Read every value below as a machine-learned estimate of what the stated method would give, not as a calculation or measurement. Some random noise has been added.

For a tungsten interstitial defect adjacent to a vanadium atom occupying a strontium lattice site in tetragonal SrTiO3 (I4/mcm), the ML-estimated HSE06 Eb for neutral pair from neutral constituents (positive if bound) is 4.49 eV.
We report the ML-estimated HSE06 Eb for neutral defects (> 0 is attractive) for N(O)–Zr(i) in MgO as 5.3 eV.
The predicted pairing energy for neutral pair from neutral constituents (positive means attraction) for the complex formed by a bromine-on-oxygen substitution and a vanadium-on-silicon substitution in quartz (silicon dioxide) (P3$_2$21), using ML-estimated HSE06, is 1.5 eV.
Using ML-estimated HSE06, we find that the pair dissociation energy (energy needed to split the neutral pair into isolated neutral defects) for a defect pair in 1L-MoSe2 with a single manganese adatom next to the palladium adatom is 1.59 eV.
